Estimates, from a fitted model

Columns: ML-estimated atomic volume [Å³]; ML-estimated Debye temperature [K]
EuTiH5NO4F: 9.5 418
Sr2EuBa2Cu3O8: 14.5 365
Li5CrI2O8F2: 12.1 376
EuI3: 40 116
KZnGeAs2: 25 239
Ag2CNSeBrO4: 16.4 158
K5TlCGe3O3: 25 220
Ca2YRuO6: 12.7 503
Bi2Te0.3O2.7 (space group P2_1/c): 18.3 202
TbCd3As3: 25 226
Be0.5Zn0.5O: 9.2 647
TaBa2: 41 108
GaF4B6S2NCl4: 19.7 183
CaCe2Ag0.05C0.95F2: 20 310
RhGa2C4O4F7: 15.3 241
CuWCl6: 24 167
HoVMo2Br12O5: 27 143
CeSbO4F: 14.0 381
Ca2FeIrO6: 11.4 452
SnI3: 43 98.9
ScMg2: 23 392
Na2H2In2O: 17.5 234
NiH7C3NF7: 9.7 321
Os5S4: 15.7 327